Output of a DFT surrogate (not calculations).

Calculations on ordered K₀.₅Rb₁.₅ZnF₄ (P4̄2m, #111) with ML-HSE06 yield a high-frequency dielectric constant ε∞ of 2.02.